Properties predicted by machine learning.

We ran ML-r2SCAN+rVV10 on Ho (0001) with a cubic NbN (100) overlayer (remark: this method failed a lab check) and found that its separation work is 2.9 J/m2.

We ran ML-r2SCAN on Mg3Pd4In [I4/mmm] and found that its plasma frequency ω_p is 7.0 eV.

We ran ML-HSE06 on Ge₃Au [#47] and found that its predicted VBM–CBM gap is 0.0 eV.

We ran ML-r2SCAN+rVV10 on amorphous Si93B7 oxide (remark: a learned potential made the glass) and found that its formation energy per atom is -2.9 eV/atom.

When zinc tantalum oxide (ZnTaO₃) [#2] is calculated with ML-r2SCAN, the electron effective mass m* is 0.9 m0.

When β-AlGaO3/β-Al0.5In0.25Ga1.25O3 on β-Al0.5In0.5GaO3(010) is calculated with an ML model of a dielectric-dependent hybrid+SOC (remark: this method failed a lab check), the conduction band step from β-AlGaO₃ to β-Al₀.₅In₀.₂₅Ga₁.₂₅O₃ is -0.7 eV.

When Hf3Ge4Al [P4/mmm] is calculated with ML-r2SCAN, quasi-harmonic to first order, the r2SCAN-calculated average linear thermal expansivity at T = 300 K is 11 ppm/°C.

When lithium molybdenum oxide (Li₂Mo₂O₇) [#2] is calculated with ML-HSE06, the predicted VBM–CBM gap is 4.7 eV.

We ran ML-r2SCAN+rVV10 on a-Al₀.₅₅Ti₀.₂₃Hf₀.₂₂O₁.₇₂₅ (remark: a learned potential made the glass) and found that its density is 5.1 g/cc.

When ML ZrS₂ supported on NiAl (110) is calculated with ML-r2SCAN+rVV10, the work of separation without relaxation is 0.9 J/m2.

When CdTe (001) covered by LaS is calculated with ML-r2SCAN with HSE06 band edges (remark: this method failed a lab check), the electron barrier height is 0.2 eV.

We ran ML-r2SCAN with HSE06 band edges on InAlAs₂ (001) covered by HfNi₂Ga (remark: this method failed a lab check) and found that its electron barrier height is 0.4 eV.